Predictions of a model fitted to DFT for possibly hypothetical materials (not first-principles results).

Formula; Symmetry; System; Functional; Remark; Result
Ti2O(VO4)2; P-1; -; ML-r²SCAN; -; maximum polar-mode LO frequency ωLO 1073 cm-1
MgRh3Y3; Cmcm; -; ML-r²SCAN; -; bulk modulus 97 GPa
Hg3MgTe4; I-42m; Ag on Hg's site; ML-r2SCAN+rVV10 with HSE06 band edges; further charges may be stable; (0/-) acceptor level below the conduction band 0.80 eV
C13H21NO2; P-1; neutral V_C center, carbon-rich environment; ML-r²SCAN; -; change in total magnetization -0.02 μB